# A fitted model's guesses for real and hypothetical materials

| Compound | Symmetry | Method | Estimated band gap [eV] |
|---|---|---|---|
| Sr4Si2Ge3Pt2 | P-6m2 | ML-r2SCAN meta-GGA | 0.00 |
| MoAl | Fd-3m | ML-r2SCAN meta-GGA | 0.00 |
| CsH3PO3F | #14 | ML-r2SCAN+rVV10 | 6.79 |
| CoAgAl2 | #123 | ML-r2SCAN meta-GGA | 0.00 |
| La2SeS2 | #72 | ML-r2SCAN meta-GGA | 1.03 |
| Sr3P2 | #143 | ML-r2SCAN+rVV10 | 1.33 |
| YGa3Sn2 | #65 | ML-r2SCAN meta-GGA | 0.00 |
| ZrIrMg | Cmcm | ML-r2SCAN+rVV10 | 0.00 |
| Li2Mn2F7 | #2 | ML-r2SCAN+U | 0.83 |
| CaIn2Ga2Ag2Pd16 | I4mm | ML-r2SCAN meta-GGA | 0.00 |
| Sn7Al | #164 | ML-r2SCAN meta-GGA | 0.00 |
| Cr2SiTe4 | #227 | ML-r2SCAN meta-GGA | 0.00 |
| GaB31N32 | #215 | ML-r2SCAN meta-GGA | 4.90 |
| BaTiInCo8 | #156 | ML-r2SCAN meta-GGA | 0.00 |
| Ag2NbZn9 | #123 | ML-r2SCAN meta-GGA | 0.00 |
| Eu2SiSe4 | #11 | ML-r2SCAN+rVV10 | 0.27 |
| InTaS4 | P2/m | ML-r2SCAN+rVV10 | 0.11 |
| CuMo6S6 | C2 | ML-r2SCAN+rVV10 | 0.00 |
| YCuRuSi2 | #31 | ML-r2SCAN meta-GGA | 0.00 |
| Sr6RhPd | #163 | ML-r2SCAN meta-GGA | 0.00 |
| La4HfTi4C5 | #166 | ML-r2SCAN meta-GGA | 0.00 |
| CsBiK2Br6 | #14 | ML-r2SCAN+rVV10 | 3.95 |
| Al4Zr3O12 | #125 | ML-r2SCAN meta-GGA | 4.07 |
| K7GaAs2 | #12 | ML-r2SCAN meta-GGA | 0.00 |